| formula | symmetry | case | functional | remark | result |
|---|---|---|---|---|---|
| GdSn3BiSbPd6 | R-3, rhombohedral | - | ML-r²SCAN | - | formation enthalpy -0.55 eV atom⁻¹ |
| Au3Nb on amorphous HfO2 with 2 O/nm² between them | - | - | ML-r²SCAN | a learned potential made the glass | rigid work of separation 2.17 J/m² |
| Mg5CdO6 | C2/m, monoclinic | magnesium-site aluminum (Al_Mg), under the most favorable growth conditions for the defect | ML-r2SCAN with HSE06 band edges | further charges may be stable | ΔHf (EF = E_VBM + Eg/2) 0.45 eV |
| Cs2MoS4 | Pnma, orthorhombic | - | ML-r2SCAN+rVV10 | - | formation enthalpy -1.20 eV atom⁻¹ |